Surrogate-model predictions

estimated r2SCAN+rVV10 predicts that cubic FeNi3 (111) on top of cubic PbSe (111) (remark: this method failed a lab check: work of separation) has a work of separation W_sep of 0.96 J/m^2.